Estimates for ideal, clean interfaces

Within ML-estimated r²SCAN+rVV10, R-3m Sb(0001) on P6/mmm SrPd5(10-10) is found to have a W$_{sep}$ of 2.35 J m⁻².
a film of Sc$_3$InN(110) (Pm$\bar{3}$m) on RbYS$_2$(10$\bar{1}$4) (R$\bar{3}$m) was studied in ML-estimated r²SCAN+rVV10 (remark: this method failed a lab check: work of separation), where its W$_{sep}$ equals 0.98 J m⁻².
a film of CuAlO$_2$(01$\bar{1}$2) (R$\bar{3}$m) on Ag$_3$PO$_4$(110) (P$\bar{4}$3n) was studied in ML-estimated r²SCAN+rVV10, where its W$_{sep}$ equals 1.08 J m⁻².
a film of Ta(100) (Im$\bar{3}$m) on TiSi(001) (Pnma) was studied in ML-estimated r²SCAN+rVV10, where its W$_{sep}$ equals 3.98 J m⁻².
a film of Co(111) (Fm$\bar{3}$m) on GaP(111)A (F$\bar{4}$3m) was studied in ML-estimated r²SCAN+rVV10 (remark: this method failed a lab check: work of separation), where its W$_{sep}$ equals 2.71 J m⁻².
Within ML-estimated r²SCAN+rVV10, P-3m1 BaMg2Sb2(0001) on F-43m GaAs(100) is found to have a W$_{sep}$ of 0.89 J m⁻².
Within ML-estimated r²SCAN+rVV10, a film of BaMg$_2$Sb$_2$(10$\bar{1}$1) (P$\bar{3}$m1) on AgYTe$_2$(100) (P$\bar{4}$2$_1$m) is found to have a W$_{sep}$ of 0.34 J m⁻².
a film of AgScO$_2$(0001) (R$\bar{3}$m) on SrCuAs(11$\bar{2}$0) (P6$_3$/mmc) was studied in ML-estimated r²SCAN+rVV10, where its W$_{sep}$ equals 2.16 J m⁻².
Within ML-estimated r²SCAN+rVV10, a film of TiW(110) (Fd$\bar{3}$m) [bcc (110)] on InGaP$_2$(112) (P$\bar{4}$m2) [zincblende (110)] (remark: this method failed a lab check: work of separation) is found to have a W$_{sep}$ of 3.01 J m⁻².
P6/mmm VB2(10-12) on P63/mmc V2AlC(0001) was studied in ML-estimated r²SCAN+rVV10, where its W$_{sep}$ equals 4.79 J m⁻².
Within ML-estimated r²SCAN+rVV10, a film of GaAs(111)A (F$\bar{4}$3m) on CaMg$_2$Sb$_2$(0001) (P$\bar{3}$m1) is found to have a W$_{sep}$ of 0.94 J m⁻².
Pm-3m TiRu(100) on P-421m BaSe3(100) was studied in ML-estimated r²SCAN+rVV10 (remark: this method failed a lab check: work of separation), where its W$_{sep}$ equals 3.59 J m⁻².
a film of CoGe(100) (C2/m) on MgAl$_2$Se$_4$(0001) (R$\bar{3}$m) was studied in ML-estimated r²SCAN+rVV10 (remark: this method failed a lab check: work of separation), where its W$_{sep}$ equals 0.3 J m⁻².
Within ML-estimated r²SCAN+rVV10, a film of HoTl(100) (Pm$\bar{3}$m) on Rb$_3$AuO(100) (Pm$\bar{3}$m) (remark: this method failed a lab check: work of separation) is found to have a W$_{sep}$ of 1.53 J m⁻².
P-3m1 SiTe2(01-11) on Fm-3m Ag(111) was studied in ML-estimated r²SCAN+rVV10, where its W$_{sep}$ equals 0.93 J m⁻².
a film of K$_2$SiF$_6$(111) (Fm$\bar{3}$m) on Mg$_2$PN$_3$(100) (Cmc2$_1$) was studied in ML-estimated r²SCAN+rVV10, where its W$_{sep}$ equals 0.43 J m⁻².
a film of Pt$_2$Si$_3$(0001) (P6$_3$/mmc) on Cr$_3$C(010) (Pnma) was studied in ML-estimated r²SCAN+rVV10, where its W$_{sep}$ equals 4.94 J m⁻².
a film of Cr$_3$C(011) (Pnma) on Os(10$\bar{1}$0) (P6$_3$/mmc) was studied in ML-estimated r²SCAN+rVV10, where its W$_{sep}$ equals 6.33 J m⁻².
Within ML-estimated r²SCAN+rVV10, R3c BiAlO3(11-20) on Cmc21 SrBi2Ta2O9(100) is found to have a W$_{sep}$ of 1.39 J m⁻².
a film of LiZn(110) (Fd$\bar{3}$m) on CrB$_4$(100) (Pnnm) was studied in ML-estimated r²SCAN+rVV10, where its W$_{sep}$ equals 3.09 J m⁻².
Ti-ended 312 MAX-type Ti$_3$AlC$_2$(0001) with an Ir(001) overlayer was studied in ML-estimated r²SCAN+rVV10 (remark: this method has passed no lab check, and failed one on pairs that react), where its W$_{sep}$ equals 6.77 J m⁻².
P6/mmm YCu5(10-10) on R3m NiS(10-11) was studied in ML-estimated r²SCAN+rVV10, where its W$_{sep}$ equals 3.02 J m⁻².
F-43m ScNiBi(110) on R-3m CuRhO2(10-14) was studied in ML-estimated r²SCAN+rVV10, where its W$_{sep}$ equals 2.76 J m⁻².
Pm-3m SrTl(100) on Fm-3m NdTe(100) was studied in ML-estimated r²SCAN+rVV10, where its W$_{sep}$ equals 0.92 J m⁻².
a film of WTe$_2$(001) (Pmn2$_1$) on Ni$_2$Si(001) (Pnma) was studied in ML-estimated r²SCAN+rVV10, where its W$_{sep}$ equals 1.04 J m⁻².
Within ML-estimated r²SCAN+rVV10, P42/mnm TaO2(100) on P63/mmc Pt2B(10-10) is found to have a W$_{sep}$ of 1.78 J m⁻².
Within ML-estimated r²SCAN+rVV10, a film of LaZn$_5$(10$\bar{1}$0) (P6/mmm) on Cs$_2$P$_3$(001) (Fmmm) (remark: this method failed a lab check: work of separation) is found to have a W$_{sep}$ of 0.3 J m⁻².
P21/c Pt5Se4(001) on Pn-3m SiC2N4(110) was studied in ML-estimated r²SCAN+rVV10 (remark: this method failed a lab check: work of separation), where its W$_{sep}$ equals 0.32 J m⁻².
Within ML-estimated r²SCAN+rVV10, a film of NbPd$_3$(001) (I4/mmm) on MgTiO$_3$(10$\bar{1}$4) (R$\bar{3}$) (remark: this method failed a lab check: work of separation) is found to have a W$_{sep}$ of 1.84 J m⁻².
Within ML-estimated r²SCAN+rVV10, a film of MoO$_2$(10$\bar{1}$) (P2$_1$/c) on Te$_2$O$_5$(001) (P2$_1$) (remark: this method failed a lab check: work of separation) is found to have a W$_{sep}$ of 1.51 J m⁻².
cuprite-type Cu$_2$O(111) with a Fe(110) overlayer was studied in ML-estimated r²SCAN+rVV10 (remark: this method failed a lab check: a work of adhesion's change between two substrates), where its W$_{sep}$ equals 2.68 J m⁻².
Within ML-estimated r²SCAN+rVV10, P6/mmm TiB2(10-11) on Pm-3m Sr3BiN(110) (remark: this method failed a lab check: work of separation) is found to have a W$_{sep}$ of 1.26 J m⁻².